Surrogate-model predictions

{"formula": "P-3m1 Ta2C(0001) on R-3m Sb2Te2Se(0001)", "xc": "ML-r2SCAN+rVV10", "remark": "this method failed a lab check: work of separation", "work per unit area to separate the interface into two free surfaces [J/m2]": 2.51}
{"formula": "bcc Li (110) on cubic LaSn3 (100)", "xc": "ML-r2SCAN+rVV10", "work per unit area to separate the interface into two free surfaces [J/m2]": 1.6}
{"formula": "body-centered tetragonal In (110) on cubic SrTe (100)", "xc": "ML-r2SCAN+rVV10", "remark": "this method failed a lab check: work of separation", "work per unit area to separate the interface into two free surfaces [J/m2]": 0.47}
{"formula": "monoclinic Nb6C5 (110) on bcc Ra (110)", "xc": "ML-r2SCAN+rVV10", "work per unit area to separate the interface into two free surfaces [J/m2]": 1.59}